Estimates, from a fitted model

compound | ML-estimated fundamental band gap [electron-volts]
GeO4Sm2Te, 2.3
K0.93Na0.07Cl, 8.3
AsEr4GaS9, 2.2
Cd0.99Zn0.01S, 2.4
Cs4Ge2K4O10Pt, 2.6
H2Mn6Se13, 1.3
monoclinic Eu0.08Y0.92NbO4 (C2/c, #15), 4.7
Sb5I0.77Cl0.23O7, 2.7
Na0.5O0.1Ge0.9Pb1.75S4, 2.1
In4PbSe7, 1.7
Ag2ZrS3 (C2/m), 1.5
IOTi, 1.7
Cs3S3Sb, 2.9
Rb1.98Cs0.02AgI3, 3.7
monoclinic Ba2Bi2O2S3 (P21/c, #14), 1.8
ZrSnO4, 4.8
EuBiSeSO, 0.68
Cs2Zn3P4O14, 6.1
Rb3Bi0.2Sb1.8Br9, 2.4
Mg2TeO, 2.9
Be0.94Cl2Mg0.06, 7.9
Be0.98Mg0.02Te, 2.9
LaH2.726F0.174, 2.5
AlP0.45Sb0.55, 1.8
Ti0.4V0.6TlSe2, 0.72
Y1.8Ga0.2Na0.3O2.92, 5.5
Se3TlYZn, 1.9
Br5GeSb, 2.6
orthorhombic Ba2PdS3 (Pnma, #62), 1.2
orthorhombic Ge0.8Sn0.2S (Pnma, #62), 1.4
Ge0.05Te0.91Pb0.95S0.09, 0.34
ZnMn0.99Yb0.01O2, 3.1